| Crystal | Symmetry | Functional | Remark | Top optical phonon [cm⁻¹] |
|---|---|---|---|---|
| orthorhombic NiIn3 | Pnma | ML-r2SCAN | without LO-TO splitting | 205 |